Estimated by a model fitted to DFT

| Crystal | Theory | Remark | Work per unit area to separate the interface into two free surfaces [J/m²] |
|---|---|---|---|
| LiAlSi (100) [F4̄3m] grown on LaOF (001) [P4/nmm] | surrogate r2SCAN+rVV10 | - | 1.82 |
| Sn (110) [I4₁/amd] grown on ScSi (001) [Cmcm] | surrogate r2SCAN+rVV10 | - | 1.5 |
| CaSe (100) [Fm3̄m] grown on Sr₂In₂O₅ (100) [Ima2] | surrogate r2SCAN+rVV10 | - | 1.07 |
| Ta₂N (112̄1̄) [P3̄1m] grown on HfO₂ (100) [P4₂/nmc] | surrogate r2SCAN+rVV10 | this method failed a lab check: work of separation | 1.93 |
| Ni₃Sn₄ (001) [C2/m] grown on HfS₃ (001) [P2₁/m] | surrogate r2SCAN+rVV10 | this method failed a lab check: work of separation | 0.69 |
| Pm-3m MgPd(110) on Fddd TiGe2(010) | surrogate r2SCAN+rVV10 | - | 2.02 |
| Im-3m Na(100) on Pm-3m ScAl3(111) | surrogate r2SCAN+rVV10 | - | 0.85 |
| MgAu (111) [Pm3̄m] grown on CuPN₂ (100) [I4̄2d] | surrogate r2SCAN+rVV10 | this method failed a lab check: work of separation | 3.25 |